Surrogate-model predictions for materials that may not exist.

## Mn3Ni2Pd in P-6m2, no. 187
ML-r2SCAN meta-GGA results
interband ε2 (1 eV): 24.9

## CoThPd2 in Amm2, no. 38
ML-r2SCAN meta-GGA results
magnetic moment: 0.001 μB/atom